Q: What does ML-DFT-r2SCAN give for Ag₂CuInS₄ (I4̄)?
A: The longitudinal sound velocity is 4.12 km s⁻¹.